Machine-learning estimates, not calculations

At the surrogate HSE06 level, Re on the Ga site paired with Cu on the Ga site in zinc-blende AsGa shows a binding energy of the complex for (Cu<sub>Ga</sub>-Re<sub>Ga</sub>)<sup>-2</sup> formed from Cu<sub>Ga</sub><sup>-2</sup> + Re<sub>Ga</sub><sup>0</sup> (isolated defects minus complex) of 0.09 eV.
According to ML-predicted HSE06, an interstitial vanadium atom paired with Fe on the Hf site in monoclinic HfO<sub>2</sub> [P2<sub>1</sub>/c] has a binding energy of the complex for (Fe<sub>Hf</sub>-vanadium<sub>i</sub>)<sup>+3</sup> formed from Fe<sub>Hf</sub><sup>0</sup> + vanadium<sub>i</sub><sup>+3</sup> (isolated defects minus complex) of 0.55 eV.
At the ML-estimated HSE06 level, an interstitial vanadium atom paired with an interstitial H atom in Si-I shows a binding energy of the complex for neutral pair from neutral constituents (isolated defects minus complex) of 2.19 eV.
At the ML-predicted HSE06 level, S on the O site paired with Hf on the Si site in quartz (O<sub>2</sub>Si) [P3<sub>2</sub>21] shows a binding energy of the complex for neutral pair from neutral constituents (isolated defects minus complex) of 0.08 eV.
At the ML-estimated HSE06 level, Sr on the Zn site paired with Ge on the Ga site in GaInO<sub>4</sub>Zn [P2/m] (modeled as an ordered alloy) shows a binding energy of the complex for (Ge<sub>Ga</sub>-Sr<sub>Zn</sub>)<sup>+1</sup> formed from Ge<sub>Ga</sub><sup>+1</sup> + Sr<sub>Zn</sub><sup>0</sup> (isolated defects minus complex) of 0.05 eV.
According to ML-predicted HSE06, Y on the Ga site paired with O on the N site in wurtzite GaN [P6<sub>3</sub>mc] has a binding energy of the complex for Fermi energy at the valence band edge (isolated defects minus complex) of 0.45 eV.
At the estimated HSE06 level, Fe on the Zr site paired with Al on the Hf site in HfO<sub>4</sub>Zr [Pc] (modeled as an ordered alloy) shows a binding energy of the complex for (Al<sub>Hf</sub>-Fe<sub>Zr</sub>)<sup>-1</sup> formed from Al<sub>Hf</sub><sup>-1</sup> + Fe<sub>Zr</sub><sup>0</sup> (isolated defects minus complex) of 0.34 eV.
According to ML-predicted HSE06, Si on the Se site paired with Li on the Zn site in cubic SeZn has a binding energy of the complex for (Li<sub>Zn</sub>-Si<sub>Se</sub>)<sup>-2</sup> formed from Li<sub>Zn</sub><sup>-1</sup> + Si<sub>Se</sub><sup>-1</sup> (isolated defects minus complex) of -0.4 eV.
According to ML-predicted HSE06, an interstitial Fe atom paired with Ti on the Si site in 4H-CSi has a binding energy of the complex for (Ti<sub>Si</sub>-Fe<sub>i</sub>)<sup>+1</sup> formed from Ti<sub>Si</sub><sup>0</sup> + Fe<sub>i</sub><sup>+1</sup> (isolated defects minus complex) of 0.53 eV.
At the surrogate HSE06 level, Ta on the Sn site paired with S on the O site in tetragonal rutile O<sub>2</sub>Sn shows a binding energy of the complex for neutral pair from neutral constituents (isolated defects minus complex) of -0.14 eV.
According to ML-HSE06, Sc on the Zn site paired with Na on the Zn site in B4 OZn has a binding energy of the complex for Fermi energy at the conduction band edge (isolated defects minus complex) of 0.55 eV.
According to ML-estimated HSE06, P on N's site next to interstitial H in wurtzite AlN [P63mc] has a binding energy of the complex for neutral pair from neutral constituents (isolated defects minus complex) of 0.3 eV.
At the ML-predicted HSE06 level, an Al vacancy paired with Ta on the La site in rhombohedral AlLaO<sub>3</sub> [R-3c] shows a binding energy of the complex for (Ta<sub>La</sub>-V<sub>Al</sub>)<sup>-2</sup> formed from Ta<sub>La</sub><sup>+1</sup> + V<sub>Al</sub><sup>-3</sup> (isolated defects minus complex) of 0.89 eV.
At the ML-predicted HSE06 level, Ga on B's site next to interstitial Ni in BN [F-43m] shows a binding energy of the complex for (Ga<sub>B</sub>-Ni<sub>i</sub>)<sup>+2</sup> formed from Ga<sub>B</sub><sup>0</sup> + Ni<sub>i</sub><sup>+2</sup> (isolated defects minus complex) of 0.21 eV.
At the estimated HSE06 level, an interstitial Co atom paired with As on the In site in zinc-blende InP [F-43m] shows a binding energy of the complex for (As<sub>In</sub>-Co<sub>i</sub>)<sup>+3</sup> formed from As<sub>In</sub><sup>+2</sup> + Co<sub>i</sub><sup>+1</sup> (isolated defects minus complex) of -0.63 eV.
According to estimated HSE06, an interstitial F atom paired with Zr on the Ga site in β-Ga<sub>2</sub>O<sub>3</sub> [C2/m] has a binding energy of the complex for (Zr<sub>Ga</sub>-F<sub>i</sub>)<sup>+1</sup> formed from Zr<sub>Ga</sub><sup>+1</sup> + F<sub>i</sub><sup>0</sup> (isolated defects minus complex) of 0.45 eV.